Surrogate-model predictions

| Crystal | Theory | Remark | Work of separation [J/m²] |
|---|---|---|---|
| Cr (110)/MoSi₂ (110) (molybdenum disilicide structure) | estimated r2SCAN+rVV10 | this method has passed no lab check, and failed one on pairs that react | 4.49 |
| film of SrSn₂As₂ (0001) [R3̄m] on BaSnF₆ (112̄0) [R3̄] | estimated r2SCAN+rVV10 | this method failed a lab check: work of separation | 0.28 |
| Ga (010)/Si-terminated La₂SiO₅ (010) (X1 oxyorthosilicate structure) | estimated r2SCAN+rVV10 | this method failed a lab check: a work of adhesion's change between two substrates | 0.79 |
| film of CrO₂ (100) [P4₂/mnm] on SnO (001) [P4/nmm] | estimated r2SCAN+rVV10 | this method failed a lab check: work of separation | 0.48 |